Machine-learning estimates, not calculations

| compound | symmetry | system | method | remark | thermodynamic +2/0 level above the valence band [eV] |
|---|---|---|---|---|---|
| HfO2 | Pca21 | W substituting for Hf and the Mg_Hf substitutional defect side by side | ML-predicted HSE06 | shallow levels aren't counted | 0.91 |